# ML estimates for known or invented materials (not simulated directly)

ML-r2SCAN+rVV10 and r2SCAN gives As₄Ba₃La₃P₄Sr₃ (P-62m) a longitudinal piezoelectric e constant maximised over direction of 0.11 C/m².

ML-DFT-r2SCAN gives RhYZn₄ (C2/m) an imaginary part of the interband dielectric function at 1.5 eV of 23.9.